Surrogate-model predictions

## monoclinic HfO2, Fe on Hf's site next to Lu on Hf's site
ML-predicted HSE06 results
binding energy of the neutral pair: 0.68 eV

## 4H-SiC, Sn_Si substitutional defect adjacent to O occupying one C site
surrogate HSE06 results
charge-neutral pair binding energy: 1.14 eV